Machine-learning estimates, not calculations

Formula  Symmetry  System  Method  Binding energy Eb (> 0 is attractive) for P(Hf)[+] + Li(i)[+] -> (P(Hf)–Li(i))[2+] [eV]
monoclinic HfO2  P21/c  P on Hf's site next to interstitial Li  ML-hybrid DFT (HSE06)  0.53